Machine-learning estimates, not calculations

When an orthorhombic IrSi(011)/orthorhombic InPO4(011) stack is calculated with ML-predicted r2SCAN+rVV10 (remark: this method failed a lab check: work of separation), the work of separation W_sep is 1.4 J m⁻².
When an α-AlAsO4(10-12)/cubic BeS(110) stack is calculated with ML-predicted r2SCAN+rVV10, the work of separation W_sep is 1.6 J m⁻².
We ran ML-predicted r2SCAN+rVV10 on a monoclinic Nb6C5(11-1)/cubic CoSi2(110) stack and found that its work of separation W_sep is 3.4 J m⁻².
We ran ML-predicted r2SCAN+rVV10 on P213 CoSi(110) on P63/mmc Co(0001) and found that its work of separation W_sep is 3.7 J m⁻².
When a cubic Na2Se(111)/cubic Li3Sb(111) stack is calculated with ML-predicted r2SCAN+rVV10, the work of separation W_sep is 0.7 J m⁻².
We ran ML-predicted r2SCAN+rVV10 on an orthorhombic HfSi(001)/fcc Cu(111) stack and found that its work of separation W_sep is 3.1 J m⁻².
When a hexagonal ZrNi3(0001)/rhombohedral LaAlO3(10-11) stack is calculated with ML-predicted r2SCAN+rVV10 (remark: this method failed a lab check: work of separation), the work of separation W_sep is 1.7 J m⁻².
When Fm-3m CeO2(111) on Fm-3m Xe(111) is calculated with ML-predicted r2SCAN+rVV10, the work of separation W_sep is 0.2 J m⁻².
When Pnma Ir2Si(001) on P63/mmc Tm(0001) is calculated with ML-predicted r2SCAN+rVV10, the work of separation W_sep is 4.7 J m⁻².
When a CsCl-type SmRh(100)/body-centered tetragonal In(101) stack is calculated with ML-predicted r2SCAN+rVV10, the work of separation W_sep is 2.9 J m⁻².
When a bcc Mo(100)/fcc Th(100) stack is calculated with ML-predicted r2SCAN+rVV10, the work of separation W_sep is 3.8 J m⁻².
When a fcc Al(111)/cubic Ti2C(111) stack is calculated with ML-predicted r2SCAN+rVV10, the work of separation W_sep is 3.7 J m⁻².